Estimates for ideal, clean interfaces

Fm-3m SnTe(110) grown on Pnma ThS$_{2}$(100) / surrogate r²SCAN+rVV10 / work of interfacial separation 0.43 J m⁻²
Fm-3m NaCl(110) on Fd-3m ZnCr2O4(100) / surrogate r²SCAN+rVV10 / work of interfacial separation 0.89 J m⁻²
P6$_{3}$/mcm Hf$_{5}$Si$_{3}$(10-10) grown on P4$_{2}$/mnm RuO$_{2}$(100) / surrogate r²SCAN+rVV10 / work of interfacial separation 5.61 J m⁻²
P-6m2 WC(11-20) grown on P6$_{3}$/mcm Sc$_{5}$Ge$_{3}$(10-10) / surrogate r²SCAN+rVV10 / work of interfacial separation 3.68 J m⁻²
Fm-3m CoSi$_{2}$(111) grown on Cmcm SrSn(010) / surrogate r²SCAN+rVV10 / work of interfacial separation 1.43 J m⁻²
Pnma TiSi(210) on Pm-3m LiTl(100) / surrogate r²SCAN+rVV10 / work of interfacial separation 1.47 J m⁻²
P63/mmc Ti2AlN(0001) on Fdd2 Au2O3(010) / surrogate r²SCAN+rVV10 (remark: this method failed a lab check: work of separation) / work of interfacial separation 8.44 J m⁻²
I4/mmm Hf$_{3}$Te$_{2}$(001) grown on Pm-3n Mo$_{3}$Si(100) / surrogate r²SCAN+rVV10 / work of interfacial separation 1.29 J m⁻²
Pm-3m PrHg(110) grown on Fm-3m BaTe(100) / surrogate r²SCAN+rVV10 (remark: this method failed a lab check: work of separation) / work of interfacial separation 0.69 J m⁻²
P-3m1 Ag$_{2}$F(01-11) grown on Pnma Mg$_{2}$SiO$_{4}$(101) / surrogate r²SCAN+rVV10 (remark: this method failed a lab check: work of separation) / work of interfacial separation 1.45 J m⁻²
I4/mmm Pa(110) grown on P6$_{3}$/mmc Ru(10-10) / surrogate r²SCAN+rVV10 / work of interfacial separation 5.91 J m⁻²
I4$_{1}$md NbP(001) grown on Fm-3m CaTe(100) / surrogate r²SCAN+rVV10 (remark: this method failed a lab check: work of separation) / work of interfacial separation 1.39 J m⁻²
Pm-3m YPt$_{3}$(111) grown on Fm-3m K$_{2}$PdCl$_{6}$(111) / surrogate r²SCAN+rVV10 (remark: this method failed a lab check: work of separation) / work of interfacial separation 1.47 J m⁻²
Pm-3n Mo$_{3}$Ge(100) grown on I4$_{1}$/amd YSi$_{2}$(001) / surrogate r²SCAN+rVV10 / work of interfacial separation 3.46 J m⁻²
Pnma IrGe(001) grown on P6/mmm AlB$_{2}$(0001) / surrogate r²SCAN+rVV10 / work of interfacial separation 3.27 J m⁻²
P6$_{3}$/mmc Zn(0001) grown on Pnma Ru$_{4}$Si$_{3}$(001) / surrogate r²SCAN+rVV10 / work of interfacial separation 2.78 J m⁻²
Fm-3m Ir(100) on P-4m2 InGaAs2(001) [zincblende (100)] / surrogate r²SCAN+rVV10 (remark: this method failed a lab check: work of separation) / work of interfacial separation 3.28 J m⁻²
P2$_{1}$2$_{1}$2 Pd$_{7}$Se$_{4}$(010) grown on P-6m2 WN(10-10) / surrogate r²SCAN+rVV10 / work of interfacial separation 1.39 J m⁻²
Fm-3m Au(100) grown on P4$_{2}$/mnm IrO$_{2}$(110) / surrogate r²SCAN+rVV10 / work of interfacial separation 1.67 J m⁻²
P63/mmc Ti3AlC2(0001) on Fd-3m LaRu2(100) / surrogate r²SCAN+rVV10 / work of interfacial separation 3.92 J m⁻²
NiAl(110)/rock salt-structured LiCl(001) / surrogate r²SCAN+rVV10 (remark: this method failed a lab check: a work of adhesion's change between two substrates) / work of separation (WoS) 0.27 J m⁻²
Cmcm V2B3(111) on P-3m1 SrMg2As2(0001) / surrogate r²SCAN+rVV10 (remark: this method failed a lab check: work of separation) / work of interfacial separation 1.47 J m⁻²
C2/m Ni$_{3}$Sn$_{4}$(100) grown on Fm-3m Co(100) / surrogate r²SCAN+rVV10 / work of interfacial separation 3.18 J m⁻²
Pmmn CuTe(001) grown on Fm-3m NaBr(100) / surrogate r²SCAN+rVV10 (remark: this method failed a lab check: work of separation) / work of interfacial separation 0.18 J m⁻²
P6$_{3}$/mcm Y$_{5}$Ge$_{3}$(10-10) grown on Fm-3m TiC(100) / surrogate r²SCAN+rVV10 / work of interfacial separation 2.14 J m⁻²
Pnma CoB(001) on P63/mmc Na3Sb(0001) / surrogate r²SCAN+rVV10 (remark: this method failed a lab check: work of separation) / work of interfacial separation 1.42 J m⁻²
Fd-3m YNi2(111) on P63/mcm Ti5Si3(0001) / surrogate r²SCAN+rVV10 / work of interfacial separation 3.55 J m⁻²
R-3m MgAl$_{2}$Se$_{4}$(0001) grown on R-3c InF$_{3}$(0001) / surrogate r²SCAN+rVV10 / work of interfacial separation 0.17 J m⁻²
Fm-3m Cu(111) grown on Cmcm LaRh(001) / surrogate r²SCAN+rVV10 / work of interfacial separation 2.47 J m⁻²
P6$_{3}$/mmc TiSe(10-10) grown on I4/mcm Mo$_{5}$Si$_{3}$(100) / surrogate r²SCAN+rVV10 / work of interfacial separation 2.61 J m⁻²
Fm-3m Fe$_{3}$Si(100) grown on Pm-3m RbGeI$_{3}$(100) / surrogate r²SCAN+rVV10 (remark: this method failed a lab check: work of separation) / work of interfacial separation 1.28 J m⁻²
BaNiO3(11-20) grown on SnSe(010) (Cmcm) / surrogate r²SCAN+rVV10 / work of interfacial separation 0.78 J m⁻²